Surrogate-model predictions

crystal & method & remark & work of separation [J/m²] \\
\hline
hexagonal Cr2AlC(0001) on top of rhombohedral RbSmO2(0001) & ML-predicted r2SCAN+rVV10 & this method failed a lab check: work of separation & 0.42 \\
Pnma IrSi(011) on I-42d CaGeN2(100) & ML-predicted r2SCAN+rVV10 & this method failed a lab check: work of separation & 3.08 \\